# ML estimates for real and hypothetical materials

Within ML-r²SCAN+rVV10, amorphous silicon yttrium oxynitride (Y/(Si+Y) = 0.48, N/(N+O) = 0.39) (remark: a learned potential made the glass) is found to have a mass density of 4.1 g/cc.
Within ML-DFT-r2SCAN, Ta₅B₆ on InGaAs₂(001) is found to have an interface energy of 1.7 J m⁻².
Within ML-r²SCAN+rVV10, monolayer arsenene on Pd(111) is found to have an unrelaxed work of separation W_sep of 2.0 J m⁻².
MnCo₉SnB₆ (P2₁) was studied in ML-DFT-PBEsol, where its electrical resistivity at 300 K equals 71 micro-ohm cm.